Approximate values: calculated results with some random noise added.

The table lists the approximate HSE06 hybrid DFT ΔE_seg (bulk Ge → interface) for substitutional Bi on Ge or Si sites at the Ge/Si0.25Ge0.75(001) interface (impurity sheet density 1.59×10¹⁴ cm⁻²) (remark: the alloy is an ordered stand-in) as 0.06 eV.
The table lists the approximate HSE06 hybrid DFT interface segregation energy with respect to a bulk-like site in Si0.75Ge0.25 for interstitial hydrogen at the interface of silicon grown on (001)-oriented Si0.75Ge0.25 (impurity sheet density 1.66×10¹⁴ cm⁻²) (remark: the alloy is an ordered stand-in) as -0.09 eV.
Q: What is the approximate r2SCAN meta-GGA ΔE_seg (bulk Ge → interface) for Cl as an interstitial at the interface of Ge on Si(001) (0.84×10¹⁴ per cm²) (remark: another sort of site lies lower)? A: about -0.3 eV.
The predicted interface segregation energy with respect to a bulk-like site in GaAs for the sodium interstitial defect at the interface formed by GaAs on the (001) face of germanium (impurity sheet density 1.55×10¹⁴ cm⁻²), using approximate HSE06 hybrid DFT, is -0.18 eV.
If you need the ΔE_seg (bulk Ge → interface) for substitutional Se on Ge or Si sites at the Ge/Si0.25Ge0.75(001) interface (impurity sheet density 1.59×10¹⁴ cm⁻²) (remark: the alloy is an ordered stand-in), approximate r2SCAN meta-GGA gives -0.12 eV.
Applied to Mg substituting for Ge or Si at the interface between Si0.5Ge0.5 and the Ge(001) substrate (impurity sheet density 1.55×10¹⁴ cm⁻²) (remark: the alloy is an ordered stand-in), approximate HSE06 hybrid DFT gives the ΔE_seg (bulk Ge → interface) as about 0.0 eV.
